Machine-learned estimates follow: all values approximate what the named method would give, and none is a calculation or measurement. Some random noise has been added.

For a layer of Au(111) on a substrate of Ti-terminated TiB₂(0001) (aluminium diboride structure) with chlorine impurities at 1.8e14 cm⁻² sandwiched between them (remark: this method has passed no lab check, and failed one on pairs that react), we find the ML-estimated r²SCAN+rVV10 interfacial work of separation (both surfaces relaxed, impurity retained by the one that binds it more strongly) to be 3.5 J/m^2.
For a layer of Al₃Sc(111) on a substrate of TiSi₂(111) (C54 structure) with 4.5 atoms of boron per square nanometre sandwiched between them (remark: not checked against measurements), the work of adhesion (energy per area to part the interface into relaxed surfaces, leaving the impurity where the energy is lower) at the ML-estimated r²SCAN level of theory is 2.15 J/m^2.
Density functional theory with ML-estimated r²SCAN+rVV10 puts the film-substrate work of separation (including relaxation, with the impurity remaining on the surface where it is more stable) for the Au(111)/Co-terminated CoSi(111) (FeSi structure) stack with nitrogen at 11.1 atoms per nm² between the layers (remark: this method has passed no lab check, and failed one on pairs that react) at about 1.00 J/m^2.
The ML-estimated r²SCAN+rVV10 prediction for the work of separation after relaxation of a film of Nb(110) on LaScO₃(010) (orthorhombic perovskite structure) with 9.2 chlorine atoms per square nanometre at the interface (remark: this method failed a lab check: a work of adhesion's change between two substrates) is 0.8 J/m^2.
The value we adopt for the ML-estimated r²SCAN+rVV10 relaxed adhesion energy (work per area to split the interface, minimized over which surface keeps the impurity) of a layer of Ni(111) on a substrate of N-terminated Ta₂N(1̄21̄1) (ε-Fe2N structure) with magnesium at 0.58 monolayer coverage sandwiched between them (remark: this method has passed no lab check, and failed one on pairs that react) is about 2.45 J/m^2.
The relaxed separation work obtained with ML-estimated r²SCAN+rVV10 for Sr(111) in contact with Ta₂C(011̄1) (anti-CdI2 structure) across an interface containing 1.4e15 atoms/cm² of sulfur (remark: this method has passed no lab check, and failed one on pairs that react) is 2.3 J/m^2.
For reference, the ML-estimated r²SCAN+rVV10 film-substrate work of separation (including relaxation, with the impurity remaining on the surface where it is more stable) for the Sn(100)/KCl(001) (rock salt structure) junction incorporating chromium at an areal density of 12.0 nm^-2 (remark: this method failed a lab check: a work of adhesion's change between two substrates) is 0.4 J/m^2.
ML-estimated r²SCAN+rVV10 | an interface holding 3.3e14 atoms/cm² of carbon between Nb(110) and SrO-terminated SrTiO₃(001) (cubic perovskite structure) (remark: this method failed a lab check: a work of adhesion's change between two substrates) | relaxed separation work (lower of the values for leaving the impurity on the film or on the substrate) | 1.3 J/m^2
Method: ML-estimated r²SCAN; property: impurity-modified work of separation; structure: the RuAl(110)/Re-terminated ReB₂(0001) (rhenium diboride structure) interface with 5.9 phosphorus atoms per square nanometre (remark: not checked against measurements); value: 2.67 J/m^2.
